Surrogate-model predictions

compound	functional	work of separation [J/m^2]
film of P6₃/mcm Hf₅Ge₃(101̄0) on P4/nmm TaMoN(001)	surrogate r2SCAN+rVV10	3.13